Estimated by a model fitted to DFT

Task: estimate the ML-r2SCAN+rVV10 result for Pnma Ni<sub>2</sub>Ge(001) on a F-43m LiAlGe(110) substrate (remark: this method failed a lab check: work of separation).
Answer: work of separation 2.4 J/m²

Q: What does ML-r2SCAN+rVV10 give for I4/mcm Mo<sub>5</sub>Si<sub>3</sub>(100) on an I4<sub>1</sub>/amd Mo<sub>2</sub>N(001) substrate?
A: The work of separation is 3.8 J/m².

Task: estimate the ML-r2SCAN+rVV10 result for Pnnm Zr<sub>2</sub>Se(100) on a Cmcm ScSi(010) substrate.
Answer: work of separation 1.6 J/m²

Q: What does ML-r2SCAN+rVV10 give for R-3c Ni<sub>3</sub>C(10-14) on an I4/mmm Sr<sub>4</sub>As<sub>2</sub>O(001) substrate (remark: this method failed a lab check: work of separation)?
A: The work of separation is 1.8 J/m².

Task: estimate the ML-r2SCAN+rVV10 result for I-42m Cu<sub>2</sub>CdGeSe<sub>4</sub>(001) on a R-3m CuAlO<sub>2</sub>(01-12) substrate.
Answer: work of separation 0.6 J/m²

Q: What does ML-r2SCAN+rVV10 give for Pm-3n Cr<sub>3</sub>Si(100) on a P4/nmm InBi(001) substrate?
A: The work of separation is 1.9 J/m².

Q: What does ML-r2SCAN+rVV10 give for Im-3m Ta(100) on I4/m Zr5Te4(100)?
A: The work of separation is 1.8 J/m².

Task: estimate the ML-r2SCAN+rVV10 result for Fm-3m K2PdCl6(111) on Fm-3m HgF2(111).
Answer: work of separation 0.4 J/m²

Q: What does ML-r2SCAN+rVV10 give for P4/nmm SrTiN2(001) on Cmc21 ZrGeTe4(010)?
A: The work of separation is 0.5 J/m².

Task: estimate the ML-r2SCAN+rVV10 result for R-3m PdCoO2(01-12) on I-42d AgInS2(110) (remark: this method failed a lab check: work of separation).
Answer: work of separation 0.8 J/m²

Task: estimate the ML-r2SCAN+rVV10 result for cubic ZrO2(111) on cubic K2PtCl6(111).
Answer: work of separation 0.5 J/m²

Task: estimate the ML-r2SCAN+rVV10 result for I4<sub>1</sub>md NbP(103) on a P-3m1 Ta<sub>2</sub>C(10-10) substrate.
Answer: work of separation 4.4 J/m²